Ta2O5–SiO2 glass (37 mol% Ta2O5, 63 mol% SiO2) / ML-r²SCAN (remark: a learned potential made the glass) / formation energy per atom -2.93 eV per atom
Cu2C3S3 [P-1] / ML-r²SCAN+rVV10 / incompressibility 65 GPa